Rough figures, taken from calculations and perturbed at random.

The approximate r²SCAN functional places the Gibbs free energy of grain boundary segregation for Ge in Pt at 650 K at about -0.63 eV.
For Nb in Co at 650 K, we find the approximate r²SCAN Gibbs free energy of grain boundary segregation to be about -1.0 eV.
Turning to the Sb impurity in Al at T = 400 K, the approximate r²SCAN Gibbs free energy of grain boundary segregation amounts to about -0.80 eV.
Turning to the Ca impurity in Ti at T = 500 K, the approximate r²SCAN Gibbs free energy of grain boundary segregation amounts to -0.2 eV.
[approximate r²SCAN] The Gibbs free energy of grain boundary segregation for Zr in Ni at 900 K is -0.94 eV.
With exchange and correlation described by approximate r²SCAN, the Gibbs free energy of grain boundary segregation for the Tl impurity in Rh at T = 500 K is -0.91 eV.
According to approximate r²SCAN, the Gibbs free energy of grain boundary segregation for the F impurity in Al at T = 800 K equals -1.0 eV.
Approximate r²SCAN puts the Gibbs free energy of grain boundary segregation for the Si impurity in Au at T = 750 K at -0.82 eV.
System: the Rh impurity in W at T = 500 K; functional: approximate r²SCAN; Gibbs free energy of grain boundary segregation: about -1.81 eV.
We consider the In impurity in Ir at T = 400 K, for which the approximate r²SCAN Gibbs free energy of grain boundary segregation is -0.52 eV.
